ML-HSE06 + SOC gives the Si₁₋ₓGeₓ (x = 0.1875)/Si₁₋ₓGeₓ (x = 0.5) heterojunction, (001) orientation, at the in-plane lattice constant of Si₀.₀₃₁₂₅Ge₀.₉₆₈₇₅ an estimated first layer's gap of 0.528 eV.
ML-r2SCAN+rVV10 and r2SCAN gives Ba1 Mg3 S1 Sb2 in I4mm, No. 107 a largest longitudinal e of 0.36 C/m².
ML-r2SCAN shifted to the HSE06 gap predicts that Ca3 Li1 O6 Sb1 in R3̄c, No. 167 has an onset of direct absorption at 10 per μm of 6.36 eV.
ML-r2SCAN predicts that Mo2MnFe3 in P63/mmc has an elastic constant (C13) of 105 GPa.
ML-r2SCAN+rVV10 predicts that Na4PbSe4 in P3212 (at 300 K) has a median free path (heat carriers) of 13.0 nm.
ML-r2SCAN+U shifted to the HSE06 gap gives Fe1 O16 Sb3 V4 in P1, No. 1 an onset of direct absorption at 1 per μm of 2.47 eV.
ML-r2SCAN predicts that Al10 Cu12 Mg3 Nb12 Rh3 in Pmmm, No. 47 has a spin polarisation of current of -3 %.
ML-r2SCAN gives Fe3Cr2Pt2 in C2/m a Poisson ratio of 0.305.